Values estimated by a neural network (not calculations):

| Crystal | Space group | Case | Functional | Result |
|---|---|---|---|---|
| Dy6WO12 | R-3 | - | ML-DFT-r2SCAN | κL (avg., isotopically pure, 300 K, r2SCAN-BTE) 4.3 W m-1 K-1 |
| Pb4Sn2RuSbO13 | P21 | temperature: 300 | ML-DFT-r2SCAN | κL (avg., isotopically pure, 300 K, r2SCAN-BTE) 1.34 W m-1 K-1 |
| Sc2Mn2InTe3Se2 | P-3m1 | - | ML-r2SCAN+rVV10 | κL (avg., isotopically pure, 300 K, r2SCAN-BTE) 1.27 W m-1 K-1 |
| ordered SiSe0.4S1.6 | Ibam | temperature: 300 | ML-r2SCAN+rVV10 | κL (avg., isotopically pure, 300 K, r2SCAN-BTE) 3.02 W m-1 K-1 |
| Sr3BiAs | Pmmn | at T = 300 K | ML-r2SCAN+rVV10 | lattice thermal conductivity without isotope scattering 0.86 W m-1 K-1 |
| Ca2MnNbO6 | C2 | at T = 300 K | ML-r2SCAN+U | lattice thermal conductivity without isotope scattering 4.6 W m-1 K-1 |
| Gd(SO3)Cl | Pnma | - | ML-DFT-r2SCAN | κL (avg., isotopically pure, 300 K, r2SCAN-BTE) 1.47 W m-1 K-1 |
| TlAc3O6 | R-3 | at 300 K | ML-DFT-r2SCAN | lattice thermal conductivity without isotope scattering 4.3 W m-1 K-1 |
| LiCuZnGeS4 | I-4 | - | ML-r2SCAN+D4 | κL (avg., isotopically pure, 300 K, r2SCAN-BTE) 8.7 W m-1 K-1 |
| ordered Hg0.625Zn0.375S | I-4m2 | at T = 300 K | ML-DFT-r2SCAN | lattice thermal conductivity without isotope scattering 0.71 W m-1 K-1 |
| arsenic monosulfide | P-6m2 | at T = 300 K | ML-r2SCAN+rVV10 | lattice thermal conductivity without isotope scattering 2.17 W m-1 K-1 |
| Er2CrS4 | Pca21 | - | ML-r2SCAN+rVV10 | κL (avg., isotopically pure, 300 K, r2SCAN-BTE) 1.89 W m-1 K-1 |